Machine-learning estimates, not calculations

Within estimated HSE06, Al in place of one Zr atom next to an extra, interstitial Zr atom in monoclinic ZrO2 in P21/c (remark: shallow levels aren't counted) is found to have a 0/-1 level, VBM-referenced of 4.74 eV.
Within ML-estimated HSE06, He(i)(0) in AlAs (zinc-blende) is found to have a migration barrier of 0.84 eV.
Within ML-predicted HSE06, a vacant Zr site directly beside Mn on the Hf sublattice in HfZrO4 in Pc (an ordered alloy) (remark: shallow levels aren't counted) is found to have a ε(-1/-2) above the valence band maximum of 1.91 eV.
Al on Si's site next to interstitial Cr in quartz (SiO2) in P3221 was studied in surrogate HSE06 (remark: shallow levels aren't counted), where its 0/-1 charge-state transition energy above the VBM equals 5.92 eV.
Vacancy-mediated As diffusion in HfO2 in Pca21 (polar orthorhombic, on O's site, paired with a vacancy of O, charge +3) was studied in ML-predicted r2SCAN, where its hopping barrier for long-range diffusion equals 1.9 eV.
The nearest-neighbour pair of one Sc atom in place of a host Ga atom and B at a site normally held by Zn in InGaZnO4 in P2/m (an ordered alloy) was studied in ML-predicted HSE06, where its binding energy for B_Zn(+1) + Sc_Ga(0) → B_Zn–Sc_Ga(+1) equals 0.2 eV.
Within surrogate HSE06, a complex of cadmium substituting for silicon and a Hf_Si substitution in β-Si3N4 in P63/m is found to have a binding energy (attraction positive) for Cd_Si(-1) + Hf_Si(0) → Cd_Si–Hf_Si(-1) of 0.21 eV.
Within estimated HSE06, oxygen in place of one carbon atom paired with a Sc_Si substitution in 4H-SiC in P63mc is found to have a fixed-charge binding energy for O_C(0) + Sc_Si(-1) → O_C–Sc_Si(-1) of 1.57 eV.
Within ML-estimated r2SCAN, the Hf interstitial, q = 0 in Ge (diamond-cubic) is found to have a migration barrier of 1.84 eV.
Within estimated HSE06, the Cr_i-Si_i pair in silicon is found to have a stabilization energy of the pair in Cr_i(+1) + Si_i(0) → Cr_i–Si_i(+1) of 1.56 eV.
Within ML-predicted HSE06, a Na_Al substitution next to a titanium atom occupying an aluminum site in θ-Al2O3 in C2/m is found to have an association energy for Na_Al(-2) + Ti_Al(0) → Na_Al–Ti_Al(-2) of 0.16 eV.
Within ML-HSE06, a nearest-neighbor pair of a Ni_i interstitial and hafnium substituting for gallium in zinc-blende GaP is found to have a defect-pair binding energy for Hf_Ga(+1) + Ni_i(0) → Hf_Ga–Ni_i(+1) of 0.13 eV.
The Al_Sc substitutional defect with the P-on-O substitution as its nearest neighbour in cubic Sc2O3 in Ia-3 was studied in ML-HSE06 (remark: shallow levels aren't counted), where its distance of the +3/+1 level below the conduction band equals 3 eV.
Sn in place of one Zn atom next to a Fe interstitial in wurtzite ZnO was studied in ML-estimated HSE06 (remark: shallow levels aren't counted), where its +2/+1 charge-state transition energy above the VBM equals 2.02 eV.
Within estimated HSE06, the nearest-neighbour pair of Ti at a site normally held by In and the P vacancy in zinc-blende InP in F-43m is found to have a binding energy in the neutral charge state of 0.67 eV.
The nearest-neighbour configuration of one Mn atom in an interstitial position and Sn at a site normally held by C in diamond was studied in ML-predicted HSE06, where its neutral-state association energy equals 0.88 eV.